{"formula": "tetragonal Cl4 Se1 Tl6", "sg": "P4/mnc, tetragonal", "xc": "ML-r2SCAN+rVV10 shifted to the HSE06 gap", "refractive index n_c at 589 nm": 2.91}
{"formula": "Sr3(AsO4)2", "sg": "R-3m", "xc": "ML-r2SCAN shifted to the HSE06 gap", "refractive index n_c at 589 nm": 1.78}
{"formula": "monoclinic Al1 In1 O9 S1 Y2", "sg": "P2, monoclinic", "xc": "ML-r2SCAN shifted to the HSE06 gap", "refractive index n_c at 589 nm": 1.87}
{"formula": "orthorhombic Ge1 K1 O3 Rb1", "sg": "Cmcm, orthorhombic", "xc": "ML-r2SCAN shifted to the HSE06 gap", "refractive index n_c at 589 nm": 1.68}